Please note that all values here are machine-learned estimates of the indicated method's results, not actual calculations or measurements. Some random noise has been added.

For the interfacial work of separation (both surfaces relaxed, impurity retained by the one that binds it more strongly) of the interface between Sr(111) and Ta-ended ε-Fe2N-type Ta2N(10-11) containing B at a coverage of 2.14 ML (remark: not checked against measurements), ML-predicted r2SCAN yields 2.03 J/m².
Going by ML-predicted r2SCAN, the relaxed separation work (lower of the values for leaving the impurity on the film or on the substrate) for the interface between Nb(110) and V2C(111) (ζ-Fe2N structure) containing 7.8e14 S atoms per square centimetre (remark: not checked against measurements) should be 1.7 J/m2.
If ML-predicted r2SCAN+rVV10 is used for a layer of NiAl(110) on a substrate of rock salt-type NbN(001) with C at 10.3 atoms per nm² sandwiched between them (remark: this method has passed no lab check, and failed one on pairs that react), the resulting work of separation (relaxed separated slabs minus the joined interface, per unit area, with the impurity on its preferred side) is 2.56 J/m2.
The relaxed work of separation (cost per unit area of detaching the film, with the impurity on the more favourable face) that ML-predicted r2SCAN+rVV10 assigns to a film of Ag(001) on TiC(001) (rock salt structure) with a sheet density of 1.1e15 Cr atoms per cm² at the interface (remark: this method has passed no lab check, and failed one on pairs that react) is 2.6 J/m2.
For the NiAl(110)/HfSi2(101) (C49 structure) junction incorporating 4.0 atoms of P per square nanometre (remark: not checked against measurements), the ML-predicted r2SCAN relaxed separation energy per unit area is about 1.8 J/m².
This section concerns the Zn(0001)/rutile-type TiO2(110) stack with H at an areal density of 7.8 nm^-2 between the layers (remark: not checked against measurements), whose relaxed work of separation (impurity left on the energetically preferred surface) in ML-predicted r2SCAN is 0.04 J/m2.
Entry for Ru(0001) on Ga-ended 211 MAX-type Ti2GaC(0001) with 0.44 ML of Cl between them (remark: this method has passed no lab check, and failed one on pairs that react): ML-predicted r2SCAN+rVV10 interfacial work of separation = 0.5 J/m2.
[ML-predicted r2SCAN] The work of separation (relaxed separated slabs minus the joined interface, per unit area, with the impurity on its preferred side) for the interface between Sb(0001) and C54-type TiSi2(111) containing 8.0 atoms of B per square nanometre (remark: not checked against measurements) is 0.60 J/m².
With the ML-predicted r2SCAN functional, the separation energy per unit area (after relaxation, impurity kept on the side that minimizes the energy) for the Re(0001)/rock salt-type MgO(110) stack with 12.6 atoms/nm² of B between the layers (remark: not checked against measurements) works out to 2.2 J/m2.
Method: ML-predicted r2SCAN+rVV10; property: impurity-modified work of separation; structure: V(110) in contact with X1 oxyorthosilicate-type La2SiO5(-101) across an interface containing Cr impurities at 4.1e14 cm⁻² (remark: this method failed a lab check: a work of adhesion's change between two substrates); value: 1.21 J/m2.
We report the ML-predicted r2SCAN+rVV10 relaxed film-substrate work of separation for W(110) on molybdenum disilicide-type MoSi2(101) with 6.8 atoms/nm² of S trapped beneath the film (remark: this method has passed no lab check, and failed one on pairs that react) as 1.3 J/m².
Q: What is the ML-predicted r2SCAN+rVV10 work of separation for the Rh(001)/lithium niobate-type LiNbO3(11-20) interface with O at a coverage of 1/4 ML (remark: this method failed a lab check: a work of adhesion's change between two substrates)? A: 1.7 J/m2.
Within ML-predicted r2SCAN, the work of separation after relaxation for the Al(001)/molybdenum disilicide-type MoSi2(001) interface after the addition of 5.4 atoms/nm² of S (remark: not checked against measurements) comes to 0.5 J/m2.
For La(001) deposited over B at 0.86 monolayer coverage on B-ended TiB2(0001) (aluminium diboride structure) (remark: this method has passed no lab check, and failed one on pairs that react), the ML-predicted r2SCAN+rVV10 relaxed film-substrate work of separation is 4.2 J/m².
In this work, the relaxed film-substrate work of separation for Ru(0001) on C54-type TiSi2(010) with 4.9 C atoms per square nanometre between them (remark: this method has passed no lab check, and failed one on pairs that react) at the ML-predicted r2SCAN+rVV10 level is about 4.4 J/m2.
The ML-predicted r2SCAN number for the work of separation after relaxation of Sr(111) on V2C(111) (ζ-Fe2N structure) with Cl at a coverage of 1.50 ML trapped beneath the film (remark: not checked against measurements) is 0.7 J/m².
According to ML-predicted r2SCAN+rVV10, the relaxed work of adhesion for Pt(001) on rutile-type RuO2(110) with 9.2 Mn atoms per square nanometre trapped beneath the film (remark: this method has passed no lab check, and failed one on pairs that react) equals 3.7 J/m2.
